Estimates for ideal, clean interfaces

Crystal	Theory	Remark	Work of separation [J/m²]
VIr$_{3}$(110) grown on Si(110)	ML-r2SCAN+rVV10	this method failed a lab check: work of separation	5
LaTaO$_{4}$(100) grown on orthorhombic CaSnO$_{3}$(001)	ML-r2SCAN+rVV10	-	1.5
Cu(111) grown on ErMg(111)	ML-r2SCAN+rVV10	-	2.7
KHgF$_{3}$(100) grown on HfSe$_{2}$(0001)	ML-r2SCAN+rVV10	-	0.3
Pt$_{6}$Si$_{5}$(001) grown on monoclinic MoTe$_{2}$(001)	ML-r2SCAN+rVV10	-	1.3
Ti-terminated CaTiO$_{3}$(010) (orthorhombic perovskite type) covered by Hf(0001)	ML-r2SCAN+rVV10	this method failed a lab check: a work of adhesion's change between two substrates	2.8
Hf$_{5}$Si$_{3}$(10$\bar{1}$1) grown on body-centered cubic W(110)	ML-r2SCAN+rVV10	-	4.3
IrGe$_{4}$(10$\bar{1}$1) grown on CuAu(001)	ML-r2SCAN+rVV10	-	2.6
FeS$_{2}$(100) grown on Cu$_{2}$ZnSnS$_{4}$(100)	ML-r2SCAN+rVV10	-	0.9
Ta$_{5}$N$_{6}$(0001) grown on WSe$_{2}$(0001)	ML-r2SCAN+rVV10	this method failed a lab check: work of separation	1.6
YB$_{2}$(10$\bar{1}$1) grown on CaWO$_{4}$(101)	ML-r2SCAN+rVV10	this method failed a lab check: work of separation	1.3
I4/mmm La2BiO2(103) on Im-3m Li(110)	ML-r2SCAN+rVV10	-	1